Within ML-DFT (r2SCAN), Br in Al at 500 K is found to have a GB segregation free energy of -1.64 eV.
Within ML-DFT (r2SCAN), S in Pt at 450 K is found to have a GB segregation free energy of -1.27 eV.
Within ML-DFT (r2SCAN), V-doped Pt at 900 K is found to have a GB segregation free energy of 0.02 eV.
Within ML-DFT (r2SCAN), O-doped Al at 550 K is found to have a GB segregation free energy of -0.33 eV.